{"formula": "SrMnSbO6", "sg": "Immm", "xc": "ML-r2SCAN+U", "predicted VBM–CBM gap [eV]": 0.00}